Estimates, from a fitted model

Table. ML-estimated c lattice parameter [Å].
Co6NiS2 (space group P-62m): 3.925
Ca<sub>3</sub>Ta<sub>6</sub>O<sub>11</sub> (space group #164): 8.79
LiSrPO<sub>4</sub> (space group #159): 7.16
Li<sub>4</sub>ZrSi<sub>2</sub> (space group #166): 19.78
AlFeGe<sub>0.08</sub>Si<sub>0.92</sub> (space group #109): 8.34
Er3GaNiS7 (space group P63): 6.03
Tb6Pb8OF32 (space group R-3): 10.47
MnZnW<sub>3</sub>O<sub>8</sub> (space group #186): 11.13